Estimates, from a fitted model

Columns: ML-estimated band gap [electronvolts]; ML-estimated enthalpy of formation from the elements [eV atom⁻¹]; ML-estimated thermal conductivity [W m⁻¹ K⁻¹]; ML-estimated isotropic shear modulus [GPa]
MnSi2 | 0.62, -0.28, 10, 119
AsLiP (No. 9) | 1.38, -0.41, 2.6, 23.0
ClGaO (No. 129) | 5.02, -1.9, 6.5, 23.0
Zn0.5Eu0.5CdGeS4 | 2.56, -1.0, 1.1, 20.0
I12Pb3Rb4Sn (No. 62) | 1.60, -1.0, 0.26, 7.0
Ba0.2Li1.8V6O15 | 1.81, -2.4, 2.3, 36.6
Eu6Fe4K3S16Yb2 | 1.27, -1.7, 1.5, 24.6
Sn0.2Ge0.8Cl2 | 3.67, -0.9, 0.8, 8.2